Throughout this document, values are a machine-learned model's estimates of what the named functional would produce, not calculations or measurements. Some random noise has been added.

Note that the surrogate r2SCAN+rVV10 relaxed interfacial work of separation for rock salt-type TaN(001) covered first with 0.88 ML of C and then with Ni(001) (remark: this method has passed no lab check, and failed one on pairs that react) is 2.7 J/m2.
[surrogate HSE06] The defect-defect binding energy for bulk 2H-WS2 containing H substituting for S and Mg substituting for W as nearest neighbours (remark: all defects neutral) is 1.62 eV.
Going by surrogate r2SCAN, the relaxed film-substrate work of separation for Pt(111)/TiSi-ended Ti5Si3(0001) (Mn5Si3 structure) with 4.2 atoms of N per square nanometre between film and substrate (remark: not checked against measurements) should be 3.9 J/m2.
The predicted relaxed separation work for the Rh(111)/β-gallia-type Ga2O3(010) interface with O at an areal density of 8.7 nm^-2 (remark: not checked against measurements), using surrogate r2SCAN, is 0.5 J/m2.
In surrogate r2SCAN, the relaxed separation work associated with a film of Rh(111) on SiO2(111) (α-cristobalite structure) with C at 0.35 monolayer coverage at the interface (remark: not checked against measurements) is 0.4 J/m2.
We report the surrogate HSE06 interstitial trapping energy (energy before capture minus energy after, neutral charge states throughout) for B at an interstitial site trapped by the vacancy-centred Ge3V cluster in silicon as about 6.8 eV.
The entry for an interface holding 0.17 ML of S between TiN(001) and CrB-type NbB(010) (remark: this method has passed no lab check, and failed one on pairs that react) records the surrogate r2SCAN+rVV10 work of separation (relaxed, with the impurity staying on whichever surface gives the lower energy) as 0.6 J/m².
The predicted interface segregation energy (referenced to the dopant inside the semiconductor, negative if the best interface site attracts it) for the LaC2/Si(001) heterointerface hosting a substitutional Al atom (remark: an idealized interface), using surrogate r2SCAN, is -0.6 eV.
According to surrogate HSE06, the neutral-interstitial binding energy for the vacancy-dopant cluster GeV in Si after capturing an extra F atom between lattice sites equals 2.6 eV.
If surrogate HSE06 is used for an extra Ni atom on the monolayer adjacent to Zr on the Mo sublattice in monolayer MoSe2 (remark: all defects neutral), the resulting binding energy is 2.0 eV.
